Estimated by a model fitted to DFT

## polar orthorhombic HfO2, Ta on Hf's site next to interstitial N
surrogate HSE06 results
remark: shallow levels aren't counted
(-5/-6) level measured from the valence band maximum: 5.86 eV

## 4H-SiC, complex of vanadium on the silicon site and silver on the carbon site
ML-predicted HSE06 results
remark: shallow levels aren't counted
(1-/2-) CTL above the VBM: 2.12 eV